Machine-learning estimates, not calculations

crystal  space group  system  method  result
TiO2  -  interstitially diffusing Se, q = +4, rutile  ML-predicted r2SCAN  migration barrier 1.45 eV
Y3Al5O12  Ia-3d  sulfur hopping via vacancies, garnet, on O's site, paired with a vacancy of O, charge 0  ML-estimated r2SCAN  long-range migration barrier 3.65 eV
Al2O3  C2/m  S_i in charge state +2, θ-phase  ML-r2SCAN  migration barrier 0.75 eV
monoclinic ZrO2  -  I on interstitial sites in charge state +3  ML-predicted r2SCAN  diffusion barrier 2.24 eV
ZnSe  F-43m  Sn hopping via vacancies, zinc-blende, on Zn's site, paired with a vacancy of Zn, charge 0  ML-predicted HSE06  energy barrier for diffusion (excluding formation) 1.66 eV
wurtzite AlN  -  Cl_N–V_N pair, q = +1  ML-HSE06  migration energy 5.19 eV
ZnTe  F-43m  interstitial Hf with charge +2, zinc-blende  estimated r2SCAN  migration energy 1.46 eV
HfO2  P21/c  0 state of the Mg interstitial, monoclinic  surrogate r2SCAN  energy barrier for diffusion (excluding formation) 2.15 eV
fluorite-type CoSi2  -  Sn(Si) diffusing via V(Si)  ML-r2SCAN  hopping barrier for long-range diffusion 2.11 eV
Si  Fd-3m  Fe on Si moving with a neighbouring V_Si, q = -1, diamond-cubic  estimated r2SCAN  rate-limiting migration barrier 1.29 eV
zinc-blende CdTe  -  Ge on interstitial sites with charge +2  ML-estimated r2SCAN  kinetic barrier to long-range diffusion 0.81 eV
ZrSiO4  -  0 state of diffusing Ag interstitials, zircon-type  ML-r2SCAN  activation energy for migration 0.06 eV
GaP  -  0 state of mobile interstitial Si, zinc-blende  ML-predicted HSE06  migration energy 0.87 eV
Si2N2O  Cmc21  Sn atom at an interstitial site, q = 0, orthorhombic  ML-estimated r2SCAN  diffusion barrier 0.88 eV
ZrN  Fm-3m  As on Zr moving with a neighbouring V_Zr, rock-salt  ML-estimated r2SCAN  migration barrier 3.12 eV
GaN  -  Cl_N with a neighbouring V_N in charge state +3, wurtzite  ML-predicted r2SCAN  migration barrier 4.02 eV
SrTiO3  -  W interstitial with charge +2, tetragonal  ML-HSE06  migration barrier 1.94 eV
BeO  -  Au atom at an interstitial site in charge state -1, wurtzite  ML-estimated HSE06  migration energy 0.96 eV
HfZrO4  Pc  I_i in charge state +1, ordered ferroelectric  ML-r2SCAN  hopping barrier for long-range diffusion 1.11 eV
Ga2O3  C2/m  Sr hopping via vacancies, β-phase, on Ga's site, paired with a vacancy of Ga, charge -4  estimated r2SCAN  migration barrier 2.37 eV
ZnO  -  +2 state of Si_O–V_O pair, wurtzite  ML-estimated HSE06  long-range migration barrier 1.85 eV
CaF2  -  Si_Ca bound to a nearest-neighbour Ca vacancy [0], fluorite-type  surrogate HSE06  migration enthalpy 1.97 eV
Sc2O3  -  -2 state of Mo(Sc) diffusing via V(Sc), bixbyite  ML-predicted HSE06  migration barrier 3.17 eV
Si3N4  -  interstitial Mn atom, q = +1, β-phase  ML-predicted r2SCAN  migration enthalpy 0.17 eV
zinc-blende InP  -  Bi_int^+1  surrogate r2SCAN  activation energy for migration 1.05 eV
cuprite Cu2O  -  +3 state of Hf in interstitial configuration  ML-r2SCAN  kinetic barrier to long-range diffusion 0.93 eV
C  Fd-3m  Fe in interstitial configuration, q = 0, diamond-cubic  surrogate HSE06  kinetic barrier to long-range diffusion 1.2 eV
Ge  Fd-3m  P substituting Ge and migrating via a Ge vacancy in charge state +1, diamond-cubic  ML-r2SCAN  long-range migration barrier 1.31 eV
Au  -  diffusion of Au-site vanadium via Au vacancies  estimated r²SCAN  migration barrier 0.76 eV
GeO2  P42/mnm  substitutional S on the O sublattice diffusing with a O vacancy in the 0 charge state, rutile  ML-HSE06  migration energy 3.82 eV
GaAs  -  +4 state of interstitially diffusing Hf, zinc-blende  estimated r2SCAN  migration enthalpy 2.11 eV
MgO  Fm-3m  Ge substituting Mg and migrating via a Mg vacancy, q = -2, rock-salt  ML-predicted r2SCAN  migration barrier 2.25 eV